A fitted model's guesses for possibly hypothetical materials (not simulated directly).

With ML-r2SCAN with HSE06's shift, we obtain for amorphous 59.9SiO2-24.6BaO-7B2O3-8.6ZrO2 (mol%) (remark: a learned potential made the glass; this method failed a lab check) a predicted band gap energy by the Tauc method of 5.97 eV.